Estimated by a model fitted to DFT

ML-r2SCAN+rVV10 run on Sr(001) on top of Ti-terminated Ti2AlC(0001) (remark: this method has passed no lab check, and failed one on pairs that react) finished: work of separation = 1.69 J/m²
ML-r2SCAN+rVV10 run on Fm-3m Co(110) on C2/c Cu6Sn5(001) finished: work of separation = 3.11 J/m²
ML-r2SCAN+rVV10 run on I-42m Ag2BaGeS4(110) on top of Cmcm CsCuO(110) finished: work of separation = 0.53 J/m²
ML-r2SCAN+rVV10 run on Pnma LaBO3(100) on P-3m1 MgAl2C2(10-11) finished: work of separation = 1.27 J/m²
ML-r2SCAN+rVV10 run on F-43m CdSe(110) on Pnma LaCrO3(001) finished: work of separation = 0.86 J/m²
ML-r2SCAN+rVV10 run on P21/c MoO2(10-1) on P-6m2 WC(11-20) finished: work of separation = 3.62 J/m²
ML-r2SCAN+rVV10 run on Fddd Sc2Se3(001) on top of Fd-3m C(111) finished: work of separation = 1.73 J/m²
ML-r2SCAN+rVV10 run on P2_1/m TaS3(10-2) on top of P2_1/m Ta2Se3(10-1) finished: work of separation = 0.4 J/m²
ML-r2SCAN+rVV10 run on Pm-3n V3Ge(110) on top of I4/mcm Mo5Si3(100) finished: work of separation = 5.43 J/m²
ML-r2SCAN+rVV10 run on I4/mmm MoSi2(101) on top of R-3m SrUO4(01-12) (remark: this method failed a lab check: work of separation) finished: work of separation = 1.7 J/m²
ML-r2SCAN+rVV10 run on Pmmn Ag3Sn(100) on Pna21 ZnSiN2(120) (remark: this method failed a lab check: work of separation) finished: work of separation = 1.53 J/m²
ML-r2SCAN+rVV10 run on Pm-3m TbMg(100) on top of P6/mmm NbAu2(11-20) finished: work of separation = 3.43 J/m²
ML-r2SCAN+rVV10 run on Fm-3m DyH2(111) on top of Pnma LaGaO3(110) (remark: this method failed a lab check: work of separation) finished: work of separation = 1.4 J/m²
ML-r2SCAN+rVV10 run on Pm-3m MgAu(111) on P6/mmm HfB2(0001) finished: work of separation = 3.47 J/m²
ML-r2SCAN+rVV10 run on Fm-3m LaSe(100) on top of Fm-3m Rb2PtCl6(100) (remark: this method failed a lab check: work of separation) finished: work of separation = 0.44 J/m²
ML-r2SCAN+rVV10 run on R-3m B13C2(01-12) on top of P6_3/mmc PtSn(10-10) finished: work of separation = 2.62 J/m²
ML-r2SCAN+rVV10 run on P4/mmm MnPt(101) on top of Cmcm ScSi(010) finished: work of separation = 2.78 J/m²
ML-r2SCAN+rVV10 run on R-3m Sr2NI(0001) on P63mc PbI2(0001) [4H polytype] finished: work of separation = 0.14 J/m²
ML-r2SCAN+rVV10 run on P4/mmm TaRu(101) on Pm-3m ScAl3(111) finished: work of separation = 3.54 J/m²
ML-r2SCAN+rVV10 run on I4/m Ti5Se4(100) on top of P-3m1 CaZn2P2(0001) (remark: this method failed a lab check: work of separation) finished: work of separation = 0.49 J/m²
ML-r2SCAN+rVV10 run on RuAl(110) on top of Ta2Si(101) (remark: this method has passed no lab check, and failed one on pairs that react) finished: work of separation = 4.49 J/m²
ML-r2SCAN+rVV10 run on Pnnm CrB4(101) on top of R-3m NaTmS2(10-14) (remark: this method failed a lab check: work of separation) finished: work of separation = 1.25 J/m²
ML-r2SCAN+rVV10 run on I4/m Ba2CaWO6(112) on top of Pnma LaYO3(100) finished: work of separation = 2.29 J/m²
ML-r2SCAN+rVV10 run on Pm-3m YB6(111) on P63/mmc La(0001) finished: work of separation = 2.16 J/m²
ML-r2SCAN+rVV10 run on Fm-3m Au(100) on top of P6_3/mmc Pt2B(0001) finished: work of separation = 3.12 J/m²
ML-r2SCAN+rVV10 run on Fm-3m NaCl(100) on top of Fm-3m CsH(100) finished: work of separation = 0.2 J/m²
ML-r2SCAN+rVV10 run on Fm-3m CoSi2(111) on top of Immm Na2PtO2(001) (remark: this method failed a lab check: work of separation) finished: work of separation = 0.75 J/m²
ML-r2SCAN+rVV10 run on Os(0001) on MoB2(10−14) (rhombohedral MoB2 structure) (remark: this method has passed no lab check, and failed one on pairs that react) finished: work of separation = 4.42 J/m²
ML-r2SCAN+rVV10 run on Pb(001) on top of ZnF2(100) (remark: this method has passed no lab check, and failed one on pairs that react) finished: work of separation = 0.39 J/m²
ML-r2SCAN+rVV10 run on Fm-3m Ir(111) on top of R-3m KPrTe2(0001) (remark: this method failed a lab check: work of separation) finished: work of separation = 0.6 J/m²
ML-r2SCAN+rVV10 run on P-42_1c Pd4S(100) on top of Cmcm ZrGe2(010) finished: work of separation = 3.88 J/m²
ML-r2SCAN+rVV10 run on Fd-3m ZrMo2(111) on Ccce AuSn4(010) finished: work of separation = 3.51 J/m²